ML-r2SCAN meta-GGA gives BaLa2Pd9 (space group R-3m, rhombohedral) a plasma frequency of 2.31 eV. ML-r2SCAN meta-GGA predicts that Ca2Co3Ru2B4 (space group Fmmm, orthorhombic) has a plasma frequency of 2.88 eV. ML-r2SCAN meta-GGA predicts that TiRh4Pt4 (space group Cm, monoclinic) has a plasma frequency of 4.12 eV. ML-r2SCAN meta-GGA gives Mn3Zn8Cu4Pd9 (space group P4/mmm, tetragonal) a plasma frequency of 4.75 eV. ML-r2SCAN meta-GGA predicts that YNdSb (space group I4/mmm, tetragonal) has a plasma frequency of 3.04 eV. ML-r2SCAN meta-GGA gives TiVMn2 (space group Pmma, orthorhombic) a plasma frequency of 4.39 eV. ML-r2SCAN meta-GGA gives LuCoAl (space group Amm2, orthorhombic) a plasma frequency of 2.10 eV. ML-r2SCAN meta-GGA gives CuPdTe3 (space group P-3m1, trigonal) a plasma frequency of 5.04 eV. ML-r2SCAN meta-GGA gives WN (space group Cm) a plasma frequency of 3.41 eV. ML-r2SCAN meta-GGA gives Ti2Tl2Co5Te8S6 (space group I4/mmm) a plasma frequency of 1.89 eV. ML-r2SCAN meta-GGA predicts that LaMgZn (space group P-62m, hexagonal) has a plasma frequency of 2.86 eV. ML-r2SCAN meta-GGA gives TiPtAl (space group I41/amd, tetragonal) a plasma frequency of 2.65 eV. ML-r2SCAN meta-GGA predicts that TiAl3Ga2Co2Ag (space group Pc) has a plasma frequency of 2.43 eV. ML-r2SCAN meta-GGA predicts that Lu3SnO (space group Pm-3m) has a plasma frequency of 4.60 eV. ML-r2SCAN meta-GGA predicts that N8AuAl2 (space group C2/m, monoclinic) has a plasma frequency of 2.20 eV. ML-r2SCAN+rVV10 predicts that ScNbS4 (space group C2/m, monoclinic) has a plasma frequency of 0.63 eV.